Calculated results with some random noise added

monoclinic HfO2, complex of La substituting for Hf and substitutional La on the Hf sublattice
functional: approximate HSE06
energy lowering upon pairing, La_Hf(-1) + La_Hf(-1) → La_Hf–La_Hf(-2): -0.19 eV